crystal; space group; theory; largest clamped film e31f [C/m²]
H1 Np1 S28 W12; R3m, No. 160; ML-DFT (r2SCAN); 0.10
Ca2 Hg2 O1 S3; Cm, No. 8; ML-DFT (r2SCAN); 0.9
Mg2BeZn2Te5; I-4m2; ML-DFT (r2SCAN); 0.07
Ca4YO(BO3)3; Cm; ML-DFT (r2SCAN); 0.8
AgAlGeS4; I-4; ML-DFT (r2SCAN); 0.24
YScS3; R3c; ML-DFT (r2SCAN); 0.26
Al1 Fe1 La3 O7; P6_3, No. 173; ML-r2SCAN and HSE06; 1.5
ZnAl2TeS3; P1; ML-DFT (r2SCAN); 0.17
Bi15 Gd1 Se24; C2, No. 5; ML-r2SCAN and HSE06; 0.33
Ca2 O11 V3 W1; Pna2_1, No. 33; ML-DFT (r2SCAN); 0.5
BiCuF5; P1; ML-DFT (r2SCAN); 0.9
Cr2 Nb1 O12 Sb1 Sn2; P4_2nm, No. 102; ML-r2SCAN+U and HSE06; 0.16